Machine-learning estimates for known or invented materials (not calculations)

1. Ni2GeO4 in Fd-3m, (311) surface, from the bulk band edges: ML-HSE06 IP 7.49 eV
2. BaMg2As2 in P-3m1, Mg-site Al (AlMg): ML-r²SCAN+rVV10 with HSE06 band edges (remark: further charges may be stable) (1+/0) thermodynamic transition level above the valence band edge 1.66 eV
3. PdAsSe in bilayer form: ML-r²SCAN+rVV10 (remark: this method failed a lab check) energy per unit area required to separate the layers 0.461 J/m2
4. Ca45La30Zr25 glass: ML-r2SCAN (remark: a learned potential made the glass) E_form 0.18 eV atom⁻¹
5. amorphous Al56Co25Ba19 oxide: ML-r²SCAN+rVV10 (remark: a learned potential made the glass) E_form -2.93 eV atom⁻¹
6. Pm-3m Cu3Au(110)/P2_12_12 As2SO6(001): ML-r²SCAN+rVV10 (remark: this method failed a lab check) work per unit area to separate the interface into two free surfaces 0.51 J/m2
7. F-43m BP(110) on P42/mnm SnO2(100): ML-r²SCAN+rVV10 with HSE06 band edges band offset VBM(film) − VBM(substrate) 2.74 eV
8. AsSi2N2 in P4/mbm: ML-r²SCAN, quasi-harmonic to first order mean linear thermal expansion coefficient at 300 K from r2SCAN 4.0 ppm/°C